ML estimates (not first-principles results):

ML-DFT-r2SCAN gives K₆Ba₂Hf₃SeO₁₄ (space group P4/nmm) a formation energy of -2.53 eV/atom.
ML-r2SCAN+U predicts that KPuBr₄ (space group P4/mmm) has a formation energy of -1.98 eV/atom.